Q: What does ML-r2SCAN with HSE06 band edges give for a Cu_Sn center in Ba1 Ga1 H1 Sn1 (#156) (remark: further charges may be stable)?
A: The (0/1-) defect level above the top of the valence band is 0.19 eV.

Q: What does ML-hybrid DFT (HSE06) give for a Be_Al center in Ag2 Al1 Ga1 S3 Se1 (#5) (remark: further charges may be stable)?
A: The (0/1-) defect level above the top of the valence band is 0.21 eV.

Q: What does ML-r2SCAN with HSE06 band edges give for a Te_Ge center in Ag2 Ge1 Hg1 Te4 (#82) (remark: further charges may be stable)?
A: The (0/1-) defect level above the top of the valence band is 0.62 eV.

Task: estimate the ML-r2SCAN with HSE06 band edges result for In vacancy in InGa3N4 (Cm) (remark: further charges may be stable).
Answer: (0/1-) defect level above the top of the valence band 1.37 eV

Task: estimate the ML-r2SCAN with HSE06 band edges result for a V_H center in Br1 H3 O6 Sr2 (#189) (remark: further charges may be stable).
Answer: (0/1-) defect level above the top of the valence band 2.33 eV

Q: What does ML-hybrid DFT (HSE06) give for a Li_Mg center in Mg3 Mo1 N4 (#31) (remark: further charges may be stable)?
A: The (0/1-) defect level above the top of the valence band is 0.59 eV.

Q: What does ML-r2SCAN with HSE06 band edges give for Eu on Bi's site in Bi4V2O11 (P-1) (remark: further charges may be stable)?
A: The (0/1-) defect level above the top of the valence band is 2.37 eV.

Q: What does ML-DD-RSH-CAM give for a F_Se center in Ga2 Se3 Te1 Zn1 (#1) (remark: further charges may be stable)?
A: The (0/1-) defect level above the top of the valence band is 1.67 eV.

Task: estimate the ML-r2SCAN+rVV10 with HSE06 band edges result for V on Bi's site in BiOCl (P4/nmm) (remark: further charges may be stable).
Answer: (0/1-) defect level above the top of the valence band 3.14 eV

Task: estimate the ML-hybrid DFT (HSE06) result for a Ca_Ge center in Cu2 Ge1 S2 Se2 Zn1 (#31) (remark: further charges may be stable).
Answer: (0/1-) defect level above the top of the valence band 0.08 eV

Q: What does ML-r2SCAN with HSE06 band edges give for a K_Ba center in post-aragonite barium carbonate (remark: further charges may be stable)?
A: The (0/1-) defect level above the top of the valence band is 1.24 eV.

Q: What does ML-r2SCAN+rVV10 with HSE06 band edges give for a Li_Cd center in Be1 Cd1 Te2 (#122) (remark: further charges may be stable)?
A: The (0/1-) defect level above the top of the valence band is 0.09 eV.

Q: What does ML-r2SCAN with HSE06 band edges give for a N_O center in Mg4 O9 Ta2 (#14) (remark: further charges may be stable)?
A: The (0/1-) defect level above the top of the valence band is 2.21 eV.

Task: estimate the ML-r2SCAN with HSE06 band edges result for H on N's site in Ca6N3HI2 (P-3m1) (remark: further charges may be stable).
Answer: (0/1-) defect level above the top of the valence band 3.05 eV

Task: estimate the ML-r2SCAN+rVV10 with HSE06 band edges result for a Ge_Te center in Ge1 Te4 Y2 (#12) (remark: further charges may be stable).
Answer: (0/1-) defect level above the top of the valence band 0.40 eV

Q: What does ML-r2SCAN+rVV10 with HSE06 band edges give for a C_Bi center in Bi2 S2 Se1 (#166) (remark: further charges may be stable)?
A: The (0/1-) defect level above the top of the valence band is 0.41 eV.